ML-r2SCAN+rVV10 gives the 1L-PtSe$_2$/TiC(100) interface a rigid work of separation of 0.6 J m⁻².